BaGeTeO$_6$ (P$\bar{6}$c2), Te$_\text{i}$
functional: ML-r2SCAN with HSE06 band edges
remark: further charges may be stable
(+1/0) level relative to the valence band maximum: 3.11 eV